Output of a DFT surrogate for real and hypothetical materials (not first-principles results).

Crystal & Symmetry & Theory & Poisson ratio \\
\hline
monoclinic Y$_3$In$_3$PdCuAg & Cm & ML-r2SCAN meta-GGA & 0.29 \\